Estimated by a model fitted to DFT

formula  method  work of separation W_sep [J m-2]
I4/mcm Mo5Ge3(110) on P63/mmc NiAs(10-10)  ML-predicted r²SCAN+rVV10  2.81
K2SO4(100) (Pnma) grown on Cu2ZnGeSe4(103) (I-42m)  ML-predicted r²SCAN+rVV10  0.47